Machine-learning estimates, not calculations

Within ML-predicted r2SCAN+rVV10, Pm-3m HoTl(111) on P6322 Ni3N(0001) is found to have an interfacial work of separation of 3.3 J m⁻².
Within ML-predicted r2SCAN+rVV10, Mn5Si3-type Y$_5$Si$_3$(10$\bar{1}$0) on top of hexagonal NbN(10$\bar{1}$2) is found to have an interfacial work of separation of 3.7 J m⁻².
Nb(110) on TaN(11−20) (ε-TaN structure) was studied in ML-predicted r2SCAN+rVV10 (remark: this method has passed no lab check, and failed one on pairs that react), where its interfacial work of separation equals 3.9 J m⁻².
Within ML-predicted r2SCAN+rVV10, orthorhombic CoGe$_2$(110) on top of α-Ti$_3$AlC$_2$(0001) is found to have an interfacial work of separation of 4.6 J m⁻².
fcc Pd(110) on top of rhombohedral Y$_6$WO$_{12}$(11$\bar{2}$0) was studied in ML-predicted r2SCAN+rVV10 (remark: this method failed a lab check: work of separation), where its interfacial work of separation equals 1.4 J m⁻².
Within ML-predicted r2SCAN+rVV10, Im-3m Na(110) on Pnnm RuSb2(110) (remark: this method failed a lab check: work of separation) is found to have an interfacial work of separation of 1.1 J m⁻².
Within ML-predicted r2SCAN+rVV10, cubic FeNi$_3$(100) on top of cubic PdCu$_3$(110) is found to have an interfacial work of separation of 3.3 J m⁻².
marcasite-type CuSe$_2$(010) on top of tetragonal WSi$_2$(101) was studied in ML-predicted r2SCAN+rVV10, where its interfacial work of separation equals 1.5 J m⁻².
Within ML-predicted r2SCAN+rVV10, cubic Ca$_3$BiN(100) on top of orthorhombic YF$_3$(010) is found to have an interfacial work of separation of 0.6 J m⁻².
Within ML-predicted r2SCAN+rVV10, tetragonal Ni$_3$P(110) on top of hexagonal CrSb(0001) is found to have an interfacial work of separation of 2.8 J m⁻².
rhombohedral Bi$_3$Se$_4$(0001) on top of orthorhombic Bi$_2$TeO$_6$(010) was studied in ML-predicted r2SCAN+rVV10 (remark: this method failed a lab check: work of separation), where its interfacial work of separation equals 0.3 J m⁻².
tetragonal InGaAs$_2$(100) [zincblende (110)] on top of cubic ZnGa$_2$O$_4$(110) was studied in ML-predicted r2SCAN+rVV10, where its interfacial work of separation equals 1.2 J m⁻².
orthorhombic NiSi(111) on top of trigonal Ta$_2$C(01$\bar{1}$1) was studied in ML-predicted r2SCAN+rVV10, where its interfacial work of separation equals 4.4 J m⁻².
Within ML-predicted r2SCAN+rVV10, cubic Fe$_3$O$_4$(110) on top of body-centered tetragonal In(101) is found to have an interfacial work of separation of 0.9 J m⁻².
Within ML-predicted r2SCAN+rVV10, tetragonal NbPd$_3$(112) on top of orthorhombic YAlO$_3$(001) (remark: this method failed a lab check: work of separation) is found to have an interfacial work of separation of 2.1 J m⁻².
Within ML-predicted r2SCAN+rVV10, bcc Na(100) on top of cubic Laves phase ScNi$_2$(100) is found to have an interfacial work of separation of 1.3 J m⁻².
tetragonal Hf$_3$Ge(100) on top of hexagonal Mg(10$\bar{1}$0) was studied in ML-predicted r2SCAN+rVV10, where its interfacial work of separation equals 2.2 J m⁻².
α-Pt$_2$Si(101) on top of tetragonal Tb$_2$O$_2$Te(102) was studied in ML-predicted r2SCAN+rVV10 (remark: this method failed a lab check: work of separation), where its interfacial work of separation equals 1.4 J m⁻².
Within ML-predicted r2SCAN+rVV10, In(101) in contact with CrB-structured YSi(010) (remark: this method has passed no lab check, and failed one on pairs that react) is found to have an interfacial work of separation of 1.6 J m⁻².
face-centered cubic Ni(100) on top of rhombohedral PdCoO$_2$(0001) was studied in ML-predicted r2SCAN+rVV10, where its interfacial work of separation equals 5.1 J m⁻².
Within ML-predicted r2SCAN+rVV10, P-3m1 PtS2(0001) on 6H SiC(0001)B is found to have an interfacial work of separation of 0.9 J m⁻².
hexagonal AlB$_2$(10$\bar{1}$1) on top of wurtzite CuI(10$\bar{1}$0) was studied in ML-predicted r2SCAN+rVV10 (remark: this method failed a lab check: work of separation), where its interfacial work of separation equals 0.8 J m⁻².
Within ML-predicted r2SCAN+rVV10, hexagonal Hf(10$\bar{1}$1) on top of cubic ZrIr$_3$(100) is found to have an interfacial work of separation of 6.6 J m⁻².
Within ML-predicted r2SCAN+rVV10, Pb(111) in contact with B-type pentoxide-structured Nb$_2$O$_5$(111) (remark: this method failed a lab check: a work of adhesion's change between two substrates) is found to have an interfacial work of separation of 0.4 J m⁻².